Approximate values from a learned model for known or invented materials

Calculations on Im-3m Na(100) on Pnnm FeP2(101) with ML-r²SCAN+rVV10 with HSE06 band edges (remark: this method failed a lab check) yield an n-type Schottky barrier height of 0.93 eV.

With ML-r²SCAN+rVV10 with HSE06 band edges, we obtain for a NbAs(101)/AgGaTe2(110) Schottky contact (remark: this method failed a lab check) an n-type Schottky barrier height of 0.40 eV.

With ML-r²SCAN+rVV10 with HSE06 band edges, we obtain for a fcc Co(110)/CaZrO3(010) Schottky contact (remark: this method failed a lab check) an n-type Schottky barrier height of 2.12 eV.

Calculations on a TaP(001)/Bi2Sn2O7(110) Schottky contact with ML-r²SCAN+rVV10 with HSE06 band edges (remark: this method failed a lab check) yield an n-type Schottky barrier height of 0.97 eV.